NaTbS₂O₈ (space group No. 12) / ML-r2SCAN / effective mass of electrons: 1.9 m_0
two-layer Zr₂PS₂ / ML-r2SCAN+rVV10 (remark: this method failed a lab check) / work of separation: 0.33 J/m²
(010)-oriented GaRu₂Er₃Ge₂ surface (space group No. 63) / ML-RPBE / H adsorption energy (RPBE): -0.5 eV
a-(HfO₂)₀.₅₅₆(Y₂O₃)₀.₁₈₃(GeO₂)₀.₂₆ / ML-r2SCAN+rVV10 (remark: a learned potential made the glass) / volumetric mass density: 7.1 g/cc